These calculated values have been blurred a little, so none is exact

At the approximate HSE06 level, the Ga_Al substitutional defect directly beside a single Ti atom replacing Al in α-Al2O3 shows a -1/-3 thermodynamic level (from VBM) of 8.24 eV.